1. CrGa3GeO8 in P1: ML-r²SCAN vibrational free energy at 600 K -16 meV/atom
2. LaPdBi in P4mm: ML-r2SCAN+rVV10 vibrational free energy at 600 K -245 meV/atom